a-ZrO₂ covered by Cr₃Ag, interfacial oxygen 7 nm⁻²; ML-r2SCAN meta-GGA (remark: a learned potential made the glass; this method failed a lab check); EWF 4.58 eV
a-Al₂O₃ covered by W₃Bi, interfacial oxygen 2 nm⁻²; ML-r2SCAN meta-GGA (remark: a learned potential made the glass; this method failed a lab check); EWF 4.45 eV
a-ZrO₂ covered by largely disordered Zr₃Rh; ML-r2SCAN meta-GGA (remark: a learned potential made the glass; this method failed a lab check); EWF 3.61 eV
Sr3Ir on amorphous Al2O3 with 2 O/nm² between them; ML-r2SCAN meta-GGA (remark: a learned potential made the glass; this method failed a lab check); EWF 3.14 eV
largely disordered La on amorphous Al2O3; ML-r2SCAN meta-GGA (remark: a learned potential made the glass; this method failed a lab check); EWF 3.36 eV
a-HfO₂ covered by Cu₃Au, interfacial oxygen 7 nm⁻²; ML-r2SCAN meta-GGA (remark: a learned potential made the glass; this method failed a lab check); EWF 5.75 eV
a-ZrO₂ covered by NiLa, interfacial oxygen 4.5 nm⁻²; ML-r2SCAN meta-GGA (remark: a learned potential made the glass; this method failed a lab check); EWF 3.49 eV
Co3Zr on amorphous HfSiO4 with 7 O/nm² between them; ML-r2SCAN meta-GGA (remark: a learned potential made the glass; this method failed a lab check); EWF 4.53 eV
a-HfSiO₄ covered by Pt₃Sr; ML-r2SCAN meta-GGA (remark: a learned potential made the glass; this method failed a lab check); EWF 3.96 eV
a-HfO₂ covered by crystalline Ta₃MoC₄; ML-r2SCAN meta-GGA (remark: a learned potential made the glass; this method failed a lab check); EWF 4.05 eV
a-HfO₂ covered by Os₃Re; ML-r2SCAN meta-GGA (remark: a learned potential made the glass; this method failed a lab check); EWF 4.33 eV
a-ZrO₂ covered by ReRh; ML-r2SCAN meta-GGA (remark: a learned potential made the glass; this method failed a lab check); EWF 4.50 eV
a-ZrO₂ covered by CdTa, interfacial oxygen 4.5 nm⁻²; ML-r2SCAN meta-GGA (remark: a learned potential made the glass; this method failed a lab check); EWF 4.04 eV
a-Al₂O₃ covered by PtSr; ML-r2SCAN meta-GGA (remark: a learned potential made the glass; this method failed a lab check); EWF 3.34 eV
a-HfSiO₄ covered by crystalline Hf₃AlC₄, interfacial oxygen 4.5 nm⁻²; ML-r2SCAN meta-GGA (remark: a learned potential made the glass; this method failed a lab check); EWF 3.84 eV
crystalline YSc on amorphous ZrO2 with 4.5 O/nm² between them; ML-r2SCAN meta-GGA (remark: a learned potential made the glass; this method failed a lab check); EWF 3.43 eV
a-HfO₂ covered by CaNb; ML-r2SCAN meta-GGA (remark: a learned potential made the glass; this method failed a lab check); EWF 3.24 eV
a-Al₂O₃ covered by largely disordered Zn₃Sr, interfacial oxygen 7 nm⁻²; ML-r2SCAN meta-GGA (remark: a learned potential made the glass; this method failed a lab check); EWF 3.68 eV
a-Al₂O₃ covered by crystalline Ni₃Tc; ML-r2SCAN meta-GGA (remark: a learned potential made the glass; this method failed a lab check); EWF 4.75 eV
a-SiO₂ covered by NbW; ML-r2SCAN meta-GGA (remark: a learned potential made the glass; this method failed a lab check); EWF 3.96 eV
a-HfO₂ covered by crystalline Ti₃TaN₄, interfacial oxygen 7 nm⁻²; ML-r2SCAN meta-GGA (remark: a learned potential made the glass; this method failed a lab check); EWF 5.37 eV
Cd3Ta on amorphous HfSiO4; ML-r2SCAN meta-GGA (remark: a learned potential made the glass; this method failed a lab check); EWF 3.98 eV
a-HfO₂ covered by BeTi; ML-r2SCAN meta-GGA (remark: a learned potential made the glass; this method failed a lab check); EWF 3.58 eV
a-Al₂O₃ covered by largely disordered IrLa; ML-r2SCAN meta-GGA (remark: a learned potential made the glass; this method failed a lab check); EWF 3.26 eV
a-HfO₂ covered by largely disordered HfAg; ML-r2SCAN meta-GGA (remark: a learned potential made the glass; this method failed a lab check); EWF 3.54 eV
a-ZrO₂ covered by largely disordered AlY, interfacial oxygen 4.5 nm⁻²; ML-r2SCAN meta-GGA (remark: a learned potential made the glass; this method failed a lab check); EWF 3.46 eV
a-Al₂O₃ covered by TiV; ML-r2SCAN meta-GGA (remark: a learned potential made the glass; this method failed a lab check); EWF 3.71 eV
a-HfO₂ covered by crystalline Pt₃Bi, interfacial oxygen 4.5 nm⁻²; ML-r2SCAN meta-GGA (remark: a learned potential made the glass; this method failed a lab check); EWF 5.74 eV
a-Al₂O₃ covered by crystalline RuV, interfacial oxygen 4.5 nm⁻²; ML-r2SCAN meta-GGA (remark: a learned potential made the glass; this method failed a lab check); EWF 4.66 eV
a-HfO₂ covered by Al₃W, interfacial oxygen 2 nm⁻²; ML-r2SCAN meta-GGA (remark: a learned potential made the glass; this method failed a lab check); EWF 3.67 eV
a-ZrO₂ covered by CuNi, interfacial oxygen 4.5 nm⁻²; ML-r2SCAN meta-GGA (remark: a learned potential made the glass; this method failed a lab check); EWF 5.07 eV
Ni3Pt on amorphous HfO2; ML-r2SCAN meta-GGA (remark: a learned potential made the glass; this method failed a lab check); EWF 4.51 eV